crystal; functional; remark; estimated optical band gap (Tauc) [eV]
amorphous 93ZrO2·7WO3; ML-r²SCAN with HSE06's shift; "a learned potential made the glass; this method failed a lab check"; 4.49
amorphous 25Y2O3·43.8HfO2·19.5Al2O3·11.7Sc2O3; ML-r²SCAN with HSE06's shift; "a learned potential made the glass; this method failed a lab check"; 5.63